Estimated by a model fitted to DFT

Al2O3, Re on the Al site paired with a Al vacancy in charge state -1, corundum by surrogate r2SCAN -> kinetic barrier to long-range diffusion 3.08 eV
monoclinic HfO2, Si_O substitutional defect in the first coordination shell of N at a site normally held by O by estimated HSE06 (remark: shallow levels aren't counted) -> +5/+3 charge-state transition energy above the VBM 2.17 eV
cuprite Cu2O, C at an O site next to an extra, interstitial Na atom by surrogate HSE06 -> binding energy (positive if they attract) (between neutral defects) 1.95 eV
bixbyite Y2O3, single K interstitial directly beside a single Lu atom replacing Y by surrogate HSE06 -> binding energy (positive if they attract) (Fermi level at the conduction band's bottom) 0.19 eV
baddeleyite (ZrO2), V_Zr defect in the first coordination shell of a single F interstitial by ML-HSE06 -> binding energy (positive if they attract) (v_Zr(-4) + F_i(-1) → v_Zr–F_i(-5)) 0.09 eV
diamond, hydrogen interstitial next to a sodium interstitial by ML-HSE06 -> binding energy for H_i(+1) + Na_i(+1) → H_i–Na_i(+2) -0.66 eV
2H-MoS2, one As atom in place of a host S atom adjacent to Be on the Mo sublattice by ML-HSE06 -> fixed-charge binding energy (q = 0) 1.36 eV
diamond cubic Si, complex of a Cl atom at an interstitial site and a Fe_i interstitial by ML-estimated HSE06 -> neutral complex dissociation energy 0.7 eV
tetragonal SrTiO3 [I4/mcm], C on O's site next to Na on Sr's site by estimated HSE06 -> binding energy evaluated at the conduction band's bottom -0.34 eV
hexagonal La2O3, Hf_La substitution next to Sb at a La site by ML-estimated HSE06 -> charge-conserving binding energy for Hf_La(+1) + Sb_La(+2) → Hf_La–Sb_La(+3) 0.25 eV
wurtzite GaN, C on Ga's site next to Hf on Ga's site by ML-HSE06 (remark: shallow levels aren't counted) -> +1/0 level relative to the VBM 3.02 eV
NiSi [Pnma], H(i), orthorhombic by ML-estimated r2SCAN -> migration barrier 0.5 eV